This document contains no calculations or measurements, only machine-learned estimates of what each named method would give. Some random noise has been added.

Note that the surrogate r2SCAN work of separation after relaxation for the Ni(111)/tetragonal zirconia-type ZrO2(001) interface after the addition of 3/4 ML of O (remark: not checked against measurements) is about 0.50 J/m2.
For reference, the surrogate r2SCAN+rVV10 relaxed work of adhesion for the Cu(111)-on-N-ended TaN(10-12) (tungsten carbide structure) interface carrying N at an areal density of 3.9 nm^-2 (remark: this method has passed no lab check, and failed one on pairs that react) is 1.5 J/m2.
The surrogate r2SCAN+rVV10 functional places the film-substrate work of separation (including relaxation, with the impurity remaining on the surface where it is more stable) for Ag(111) in contact with Al-ended Ti2AlC(0001) (211 MAX structure) across an interface containing 0.22 ML of Ti (remark: this method has passed no lab check, and failed one on pairs that react) at 2.5 J/m².
For a system consisting of the Sb(0001)/orthorhombic perovskite-type LaGaO3(120) boundary decorated with F at a dose of 5.4e14 cm^-2 (remark: not checked against measurements), the surrogate r2SCAN relaxed work of separation (impurity left on the energetically preferred surface) is about 0.8 J/m2.
For the W interstitial directly beside one F atom in an interstitial position in zinc-blende BAs, surrogate HSE06 gives the pairing energy (isolated neutral defects minus neutral pair, positive if bound) as 1.24 eV.
The surrogate r2SCAN+rVV10 number for the work of separation (relaxed, with the impurity staying on whichever surface gives the lower energy) of the K(110)-on-MnP-type PtSi(210) interface carrying Cl at a coverage of 1.17 ML (remark: this method has passed no lab check, and failed one on pairs that react) is about 1.6 J/m2.
Our surrogate HSE06 estimate of the pairing energy (isolated neutral defects minus neutral pair, positive if bound) for the Hf interstitial next to the P_O substitutional defect in orthorhombic Si2N2O is 5.27 eV.
Next is the Cd(0001)/M′-fergusonite-type YTaO4(-111) boundary decorated with 0.83 ML of F (remark: not checked against measurements), where surrogate r2SCAN puts the relaxed separation work at 0.99 J/m².
Entry for NiAl(110)/fluorite-type ThO2(111) with 0.81 ML of F between film and substrate (remark: this method failed a lab check: a work of adhesion's change between two substrates): surrogate r2SCAN+rVV10 work of separation = 1.02 J/m2.
As for the Pb/Si(111) interface with Sb on the Si sublattice (remark: an idealized interface), the dopant segregation energy (positive if the dopant prefers the semiconductor interior to every interface site) with surrogate r2SCAN comes out at about -0.98 eV.
Checked the surrogate r2SCAN interface segregation energy (lowest-energy interface site minus semiconductor bulk site) for C at an interstitial site at the junction of ZrGe2 and SiGe(110) (remark: an idealized interface) and got -2.3 eV.
